The numbers that follow are not calculations or measurements: all are machine-learned estimates of what the specified method would give. Some random noise has been added.

The predicted association energy (energy released on pairing, with all species neutral) for the 1NN complex of Y on a host lattice site with Ca occupying one Ge site in Ge (Fd-3m), using ML-HSE06, is 2.4 eV.
Entry for the defect formed when an empty Si lattice site captures Hf at an interstitial site in silicon (remark: all defects neutral): ML-HSE06 pair binding energy = 3.00 eV.
For reference, the ML-HSE06 pairing energy (isolated neutral defects minus neutral pair, positive if bound) for Zn at an interstitial site next to Nb on a host lattice site in Si is 2.8 eV.
We consider the first-neighbour pair formed by an extra Cu atom between lattice sites and an extra Al atom between lattice sites in Si, for which the ML-HSE06 pair stabilization energy (energy saved by combining two neutral defects into a neutral complex) is about 0.4 eV.
For the Al interstitial adjacent to O at a site normally held by Ge in SiGe, we find the ML-HSE06 pair stabilization energy (energy saved by combining two neutral defects into a neutral complex) to be about 3.80 eV.
Modelling the complex formed when the Fe_i defect joins the vacancy-dopant cluster S3V in silicon with ML-HSE06, one finds that the trapping energy (energy released when the neutral cluster binds one more neutral interstitial) is 1.49 eV.
Based on ML-HSE06, the incremental binding energy (separate cluster and interstitial minus the combined complex, all neutral) for an interstitial Au atom attached to the dopant-decorated vacancy TeV in Ge is estimated at 4.02 eV.
Evaluating the pairwise binding energy for the 1NN complex of a substitutional Ni atom with the Fe interstitial in Si (Fd-3m) (remark: all defects neutral) with ML-HSE06 gives 1.7 eV.
The ML-HSE06 prediction for the interstitial detachment energy (cost of moving the added interstitial far from the cluster, all species neutral) of Zr at an interstitial site attached to a monovacancy with three Be substituted in its first shell in germanium is 2.8 eV.
Evaluating the binding energy (cost of moving the two defects far apart, all species neutral) for a pair of adjacent defects in SiGe comprising O substituting for Si and interstitial Ta with ML-HSE06 gives 2.66 eV.
Within the ML-HSE06 approximation, the interstitial trapping energy for germanium containing the Mo interstitial attached to the MgV cluster (remark: all defects neutral) takes the value 2.2 eV.
The entry for the defect in Si (Fd-3m) made by adding the Pd interstitial to the InV complex records the ML-HSE06 trapping energy (energy released when the neutral cluster binds one more neutral interstitial) as 3.5 eV.
Evaluating the defect binding energy (pair and separate parts all uncharged, positive means bound) for the nearest-neighbour pair of one Ta atom in an interstitial position and Cr at an interstitial site in germanium with ML-HSE06 gives 2.0 eV.
Checked the ML-HSE06 incremental binding energy (separate cluster and interstitial minus the combined complex, all neutral) for the vacancy-centred S2V cluster in silicon with an extra Ru atom between lattice sites attached and got 2.0 eV.
For reference, the ML-HSE06 capture energy (drop in energy on adding one neutral interstitial to the neutral cluster) for the defect in Ge (Fd-3m) made by adding one Pd atom in an interstitial position to a dopant-vacancy complex of composition C3V is 3.1 eV.
We report the ML-HSE06 capture energy (drop in energy on adding one neutral interstitial to the neutral cluster) for the complex formed when the Al_i defect joins a vacant site bordered by four B in substitutional positions in Si (Fd-3m) as about 4.8 eV.
